Machine-learning estimates, not calculations

monoclinic HfO2 (space group P21/c), C on Hf's site next to W on Hf's site
functional: ML-estimated HSE06
remark: shallow levels aren't counted
(-2/-3) thermodynamic transition level above the valence band edge: 4.88 eV